Machine-learning estimates, not calculations

At the ML-estimated r2SCAN level, Hf hopping via vacancies in SiC [F-43m] (3C, on Si's site, paired with a vacancy of Si, charge +4) shows a rate-limiting migration barrier of 4.96 eV.